According to ML-r2SCAN meta-GGA, CaIn2SiO6 [R32] has a r2SCAN gap without SOC of 2.91 eV.
At the ML-r2SCAN meta-GGA level, Sc16Ga3Ni6Pd2Au3 [Fmmm] shows a calculated density of 6.42 g cm⁻³.
At the ML-r2SCAN meta-GGA level, monoclinic Si3PdZn [C2/m] shows a largest intraband plasma frequency of 4.37 eV.
According to ML-r2SCAN meta-GGA, CaMg9Zn3 [C2/m] has a reflectance at 450 nm of 81.5 %.
At the ML-r2SCAN+rVV10 level, Ni2Cr2Se5 [P3] shows a predicted E_gap with SO coupling of 0.00 eV.
According to ML-r2SCAN+rVV10, monoclinic CaBa5Se6 [C2] (at T = 300 K) has a thermal-conductivity-weighted median phonon group velocity of 1.83 km/s.
According to ML-r2SCAN+rVV10 shifted to the HSE06 gap, C10H22Cl2AgN2 [C2] has an α_dir(589 nm) of 0.0 per μm.
At the ML-r2SCAN meta-GGA level, Na10Li4MgRe2O15 [P-1] shows a 13 component of the elastic stiffness tensor in Voigt notation of 39 GPa.
At the ML-r2SCAN meta-GGA level, MgNi7P16O48 [Cmcm] (at 300 K) shows a phonon frequency below which 90% of the heat is carried of 163 cm-1.
At the ML-r2SCAN meta-GGA level, trigonal Bi2La3HfP2 [P3m1] shows a bulk modulus (K) of 70 GPa.
According to ML-r2SCAN+rVV10 shifted to the HSE06 gap, Ca2CeThN4 [P2/m] has a long-wavelength refractive-index anisotropy of 0.263.
At the ML-r2SCAN shifted to the HSE06 gap level, tetragonal AgMgP [P4/nmm] shows a n⊥c (λ = 589 nm) of 3.87.